Machine-learning estimates, not calculations

At the ML-predicted HSE06 level, a Be_i interstitial paired with a manganese atom at an interstitial site in polar orthorhombic HfO2 (remark: shallow levels aren't counted) shows a transition level above valence band (+6/+5) of 1.2 eV.